Machine-learning estimates, not calculations

We ran surrogate HSE06 on the P_Ga-O_i pair in wurtzite GaN (space group P63mc) and found that its binding energy (positive if they attract) (Fermi level at the conduction band's bottom) is 1.91 eV.

We ran surrogate HSE06 on the Cu-on-Mg substitution and Ge on the Mg sublattice on neighbouring sites in rock-salt MgO and found that its charge-neutral pair binding energy is 1.18 eV.